1. Dy3NdLi4O8 in P1: ML-r2SCAN meta-GGA average linear thermal expansion coefficient at 300 K 11.5 10⁻⁶/K
2. Al5In3Mg in Imm2: ML-r2SCAN, quasi-harmonic to first order r2SCAN-calculated average linear thermal expansivity at T = 300 K 20.3 10⁻⁶/K
3. Zn4AlTi3 in R-3m: ML-r2SCAN, quasi-harmonic to first order r2SCAN-calculated average linear thermal expansivity at T = 300 K 12.1 10⁻⁶/K
4. PbRh6Ni3Ca in P-1: ML-r2SCAN, quasi-harmonic to first order r2SCAN-calculated average linear thermal expansivity at T = 300 K 10.9 10⁻⁶/K
5. AgHf5Sb3 in P63/mcm: ML-r2SCAN meta-GGA average linear thermal expansion coefficient at 300 K 9.9 10⁻⁶/K
6. Cu2SiSe2In in Cmc21: ML-r2SCAN, quasi-harmonic to first order r2SCAN-calculated average linear thermal expansivity at T = 300 K 11.2 10⁻⁶/K
7. AlNaGe2Si in P3m1: ML-r2SCAN meta-GGA average linear thermal expansion coefficient at 300 K 14.6 10⁻⁶/K
8. Bi2Zr3Te in Immm: ML-r2SCAN, quasi-harmonic to first order r2SCAN-calculated average linear thermal expansivity at T = 300 K 11.2 10⁻⁶/K